Surrogate-model predictions for materials that may not exist (not calculations).

Task: estimate the ML-r2SCAN result for Sn7Ge4O22 (P63/m) (evaluated at temperature T = 300 K).
Answer: lattice thermal conductivity κl in the c direction 9.7 W/m·K

Task: estimate the ML-r2SCAN+rVV10 result for BaSrZnSe3 (P3m1).
Answer: bulk/shear modulus ratio 1.99

Task: estimate the ML-r2SCAN result for Ta8Zn2NF (P4/mcc).
Answer: interconnect figure of merit ρλ 19.7 ×10⁻¹⁶ Ω m²

Q: What does ML-r2SCAN give for Rh2VB2 (I4/mmm)?
A: The imaginary part of the interband dielectric function at 3 eV is 17.6.

Q: What does ML-r2SCAN give for In4Mo3IrPt5W (P3m1)?
A: The unscreened Drude ħω_p is 3.30 eV.

Q: What does ML-r2SCAN+rVV10 give for Pd2Si(11-21) grown on Te(10-10)?
A: The dipole potential step across the interface is 0.49 eV.

Task: estimate the ML-r2SCAN+rVV10 shifted to the HSE06 gap result for Ag2HfTe3 (C2/m).
Answer: limiting efficiency of a 0.5-micrometre-thick solar cell based on the direct absorption spectrum 24.4 %

Q: What does ML-r2SCAN+U give for Zn3MnF6 (Pnnm)?
A: The C13 is 69 GPa.

Q: What does ML-r2SCAN+rVV10 give for MgZn4Se5 (R3m)?
A: The vibrational Helmholtz energy A_vib at 200 K is 4.4 meV/atom.

Q: What does ML-r2SCAN give for Hf2IrMgCu2In2 (P-4m2)?
A: The 450 nm reflectance is 42.6 %.

Task: estimate the ML-r2SCAN result for La2PtAs (Cmcm).
Answer: cohesive energy (E_coh) 5.60 eV/atom

Task: estimate the ML-r2SCAN result for Ta2Mn2Ni4Te3Se8 (P-6m2).
Answer: imaginary part of the interband dielectric function at 1.25 eV 11.7

Task: estimate the ML-r2SCAN result for Ni7Ir (P4/mmm).
Answer: R at the reflectance dip 65.4 %

Q: What does ML-r2SCAN give for Cu3B7O13F (R3c) (evaluated at temperature T = 300 K)?
A: The phonon frequency at which cumulative κ_lat reaches 50% of the total is 67.2 cm^-1.

Task: estimate the ML-r2SCAN+U result for Eu2CsNbO6 (Fm-3m).
Answer: estimated dE_g^dir/d ln V -2.00 eV

Q: What does ML-r2SCAN shifted to the HSE06 gap give for Li35Ag5Cl16O12 (I4/mmm)?
A: The estimated onset–gap separation (E_onset − E_gap) is 0.847 eV.

Task: estimate the ML-r2SCAN+rVV10 result for TiAl(001) grown on BaSb2O6(10-11).
Answer: dipole potential step across the interface 0.55 eV

Task: estimate the ML-r2SCAN result for BaNiGaGe2 (I-4m2).
Answer: imaginary part of the interband dielectric function at 1.25 eV 23.5

Task: estimate the ML-r2SCAN, against HSE06's band edges result for interstitial F in Ca3SiO5 (P63mc).
Answer: depth of the defect's deepest level from the nearer band edge 1.18 eV

Q: What does ML-r2SCAN give for NiZr2Se4 (Cm)?
A: The imaginary part of the interband dielectric function at 0.75 eV is 12.4.

Q: What does ML-r2SCAN+U give for Lu2NiO5 (P21/c)?
A: The magnetic energy difference ΔE = E_other − EFM (lowest-energy other order) is -1 meV per magnetic atom.

Q: What does ML-r2SCAN+rVV10 give for Nd6IrSe5 (C2/m) (remark: 4f moments left out)?
A: The normalized volume derivative of the magnetic moment, (V/M)(dM/dV) is 3.05.

Task: estimate the ML-r2SCAN result for Ti2Mn4Pd15Au6 (Cm).
Answer: L* (CIELAB colour) 82.2

Q: What does ML-r2SCAN+rVV10 give for RuSiO5 (P4/nmm)?
A: The maximum magnetic moment on an individual atom is 0.67 μB.